formula	space group	case	theory	remark	formation energy E_f of the defect with charge +2 for a Fermi level at the top of the valence band [eV]
Bi4As2O11	P-1	As vacancy, in the growth that favours it most	ML-r2SCAN with HSE06 band edges	further charges may be stable	2.4
Ba3Ge2As4	C2/c	germanium-on-arsenic antisite, in the growth that favours it most	ML-r2SCAN with HSE06 band edges	further charges may be stable	1.1
La2O3 (lanthanum oxide)	Pbcn	interstitial oxygen, in the growth that favours it most	ML-r2SCAN with HSE06 band edges	further charges may be stable	0.7
Nb2MoO8	P1	manganese at the niobium position, in the growth that favours it most	ML-r2SCAN with HSE06 band edges	further charges may be stable	-0.7
AlAs (aluminum arsenide)	F-43m	dysprosium at the aluminum position, in the growth that favours it most	ML-r2SCAN+rVV10 with HSE06 band edges	further charges may be stable	2.7
3C-aluminum nitride	-	missing nitrogen atom, in the growth that favours it most	ML-r2SCAN with HSE06 band edges	further charges may be stable	-2.2
BeSr2S3	Fdd2	beryllium-on-strontium antisite, in the growth that favours it most	ML-r2SCAN with HSE06 band edges	further charges may be stable	1.0
BiY2GaS6	Amm2	missing bismuth atom, in the growth that favours it most	ML-r2SCAN+rVV10 with HSE06 band edges	further charges may be stable	0.9